Approximate values from a learned model for known or invented materials:

- PbSn₀.₂₅Hf₀.₇₅O₃/KTaO₃ heterostructure, (001) orientation, at the in-plane lattice constant of SrTiO₃: an ML model of a dielectric-dependent hybrid with spin–orbit coupling (remark: this method failed a lab check) valence band step from KTaO₃ to PbHf₀.₇₅Sn₀.₂₅O₃ 1.03 eV
- PbHf0.25Ti0.75O3/LaAlO3 on Ca0.5Pb0.5Zr0.5Ge0.5O3(001): an ML model of a dielectric-dependent hybrid with spin–orbit coupling (remark: this method failed a lab check) valence band step from LaAlO₃ to PbHf₀.₂₅Ti₀.₇₅O₃ 1.01 eV